Output of a DFT surrogate for known or invented materials:

| Crystal | Symmetry | Case | Theory | Remark | Result |
|---|---|---|---|---|---|
| Hf3Zr3BeGe2 | P-62m | - | ML-r²SCAN | - | bulk elastic modulus 126 GPa |
| amorphous SiO2/HfO2 with an oxide layer of 50% Nb and 50% Gd | - | - | ML-r²SCAN | a learned potential made the glass; this method failed a lab check; the HfO2 is largely crystalline | shift in threshold voltage -0.21 V |
| LaTcN2 | Pnma | (103) surface | ML-RPBE | - | O adsorption energy (RPBE) -1.4 eV |
| Ti$_3$MoN$_4$ | Pmma, No. 51 | (001) face | ML-r²SCAN | - | surface energy γ 1.6 J/m^2 |
| Rb2SiF6 | I-42m | - | ML-r²SCAN | - | clamped-ion permittivity ε$_∞$ computed with the r2SCAN functional 1.9 |
| Mn$_2$Au(001) [I4/mmm] on top of Ca$_2$AsI(10$\bar{1}$4) [R$\bar{3}$m] | - | - | ML-r²SCAN+rVV10 | this method failed a lab check | work of separation W$_{sep}$ 1.1 J/m^2 |
| AuAl$_2$(111)/single-layer phosphorene contact | - | - | ML-r²SCAN+rVV10 | - | unrelaxed separation energy per unit area 1.0 J/m^2 |
| hafnium | P6/mmm, No. 191 | Ba as a dilute alloying solute | ML-r²SCAN | - | heat of solution with respect to the pure elemental solute 3.1 eV |
| ZnAl$_2$Se$_3$ | Pmma, No. 51 | - | ML-r²SCAN | - | clamped-ion permittivity ε$_∞$ computed with the r2SCAN functional 5.9 |
| TiMn$_3$ | R$\bar{3}$m, No. 166 | (11$\bar{2}$6) face | ML-r²SCAN | - | E$_{vac}$ − E$_F$ 3.9 eV |
| C$_{12}$H$_{14}$O$_5$S | P2$_1$, No. 4 | - | ML-r²SCAN | - | effective mass of holes 10 m₀ |
| Si$_{0.44}$Al$_{0.27}$K$_{0.2}$Ca$_{0.09}$O$_{1.48}$ glass | - | - | ML-r²SCAN | a learned potential made the glass | static relative permittivity 6.3 |